ML-r2SCAN+rVV10 with HSE06 band edges gives a fluorine dopant on an oxygen site (FO) in bismuth copper oxide (BiCuO$_2$) [P2$_1$/m] (in the growth regime where the defect forms most readily) (remark: further charges may be stable) a formation energy with the Fermi level at midgap of 0.7 eV. ML-r2SCAN with HSE06 band edges predicts that a fluorine dopant on an oxygen site (FO) in gallium aluminum oxide (GaAl$_3$O$_6$) [P-1] (in the growth regime where the defect forms most readily) (remark: further charges may be stable) has a formation energy with the Fermi level at midgap of 0.2 eV. ML-r2SCAN+rVV10 with HSE06 band edges gives a magnesium monovacancy (VMg) in As1 I11 Li1 Mg2 Sc3 [P4$_2$mc] (in the growth regime where the defect forms most readily) (remark: further charges may be stable) a formation energy with the Fermi level at midgap of 0.9 eV. ML-r2SCAN+rVV10 with HSE06 band edges gives a fluorine dopant on a selenium site (FSe) in Ga2 Se4 Te1 [I4/m] (in the growth regime where the defect forms most readily) (remark: further charges may be stable) a formation energy with the Fermi level at midgap of 1.5 eV. ML-r2SCAN with HSE06 band edges predicts that an aluminum monovacancy (VAl) in Al1 Ir2 S6 Sb1 [P2$_1$/m] (in the growth regime where the defect forms most readily) (remark: further charges may be stable) has a formation energy with the Fermi level at midgap of 1.2 eV. ML-r2SCAN with HSE06 band edges gives a zinc dopant on a magnesium site (ZnMg) in C1 Mg1 N2 [R-3m] (in the growth regime where the defect forms most readily) (remark: further charges may be stable) a formation energy with the Fermi level at midgap of 1.6 eV. ML-r2SCAN with HSE06 band edges gives a vanadium dopant on a niobium site in strontium niobium nitride (Sr$_2$NbN$_3$) [C2/c] (in the growth regime where the defect forms most readily) (remark: further charges may be stable) a formation energy with the Fermi level at midgap of -0.1 eV. ML-r2SCAN with HSE06 band edges gives antisite zirconium on the strontium sublattice (ZrSr) in orthorhombic SrZrO$_3$ [Pnma] (in the growth regime where the defect forms most readily) (remark: further charges may be stable) a formation energy with the Fermi level at midgap of -1.9 eV. ML-r2SCAN+rVV10 with HSE06 band edges predicts that an iodine dopant on a selenium site (ISe) in Al2 Cu2 Se1 Te3 [C2] (in the growth regime where the defect forms most readily) (remark: further charges may be stable) has a formation energy with the Fermi level at midgap of 1.8 eV. an ML model of the study of a defect (r2SCAN+rVV10, against HSE06's band edges) predicts that a hydrogen interstitial (H$_{i}$) in Al2 As4 Ge1 Zn1 [I-4] (remark: further charges may be stable) has a formation energy of the defect with the Fermi level at mid-gap, under growth conditions that favour it of 1.9 eV. an ML model of the study of a defect (r2SCAN, against HSE06's band edges) gives interstitial H in NaSrBO3 [P21/c] (remark: further charges may be stable) a formation energy of the defect with the Fermi level at mid-gap, under growth conditions that favour it of 1.6 eV. ML-r2SCAN with HSE06 band edges predicts that a lithium dopant on a cadmium site (LiCd) in magnesium cadmium oxide (Mg$_5$CdO$_6$) [C2/m] (in the growth regime where the defect forms most readily) (remark: further charges may be stable) has a formation energy with the Fermi level at midgap of -1.0 eV.